Estimates, from a fitted model

ML-estimated band gap [eV]
BiPbAsS4 1.43
Ba2InBiO0.4S4.6 2.21
Ca0.8Sr0.2O 6.27
Ce0.9Dy0.1V2BiO8 1.80
sulfur tetrabromide 2.40
antimony pentabromide 2.19
Sr0.85Ba0.15BiSe3 0.76
Ba2Eu0.95Sr0.05S3 2.18
SrNiSO 1.03
Sc2CdO4 (Fd-3m, no. 227) 4.61
TlZnS 1.10
Na4(OH)3Br 5.00
CuNi0.1Fe1.9Se3 0.35
PbTe0.9Se0.1 0.26
Cr4In3Ga3GeS16 1.86
CsSmCdS3 3.11
K7TaP4 1.53
PrV0.85Nd0.15S4 1.43
Ba1.98Be0.02YAg5S6 (C2/m, no. 12) 1.98
RbNb2SbS10 1.74
SrV3O8 (P21/m) 1.64
Sm0.95Y0.05CrTe3 0.05
Gd2FeCrS6 0.70
CrFe(PO3)2 2.43
Tl0.9Rb0.1Se 0.99
K2Ti2P2Se13 1.38
LiLaSe3 1.29
Rb0.6K1.4VCuS4 1.77
Li6H5SNO5 5.04
SrSnH6Se6 2.05
NaI0.9Cl0.1 5.69
Sm2MnCuS6 1.05